## As2GeS3Se (space group P-31m)
ML-r2SCAN+rVV10 results
vibrational Helmholtz free energy at 298 K: -29 meV per atom